Rough figures, taken from calculations and perturbed at random

| formula | case | method | result |
|---|---|---|---|
| alpha-quartz silicon(IV) oxide | (B_Si–B_Si) defect complex | approximate HSE06 hybrid DFT | complex binding energy (> 0 is attractive) for B_Si′ + B_Si× -> (B_Si-B_Si)′ 0.73 eV |
| elemental silicon | (Al_Si–Ge_Si) defect complex | approximate HSE06 hybrid DFT | complex binding energy (> 0 is attractive) for neutral pair from neutral constituents 0.21 eV |